cubic Sc₄N₃F₃ (I2₁3, #199) by ML-DFT-HSE06 -> estimated band gap 3.2 eV
Ba3GaAs3 (Cmce) by ML-DFT-HSE06 -> estimated band gap 1.1 eV
rhombohedral Sb₃AsTe₆ (R3m, #160) by ML-DFT-HSE06 -> estimated band gap 0.4 eV
Ti8NbPa15O56 (R3) by ML-DFT-HSE06 -> estimated band gap 4.2 eV